Approximate values from a learned model for real and hypothetical materials.

Calculations on Ca8Mg4Be3Zn9Pd12 [C2] with ML-r²SCAN yield a Young's modulus of 68 GPa.
With ML-HSE06 + spin-orbit coupling, we obtain for Hg0.5Zn0.5S/In0.25Ga0.75As on GaAs(001) a predicted E_g(second layer) of 0.95 eV.
Calculations on RbSiAsS [R3m] with ML-r2SCAN+rVV10 yield a net spin moment of 0.000 Bohr magnetons per atom.
With ML-r²SCAN, we obtain for BaLa2BC2O [Cmcm] an atomic volume of 19.2 Å3/atom.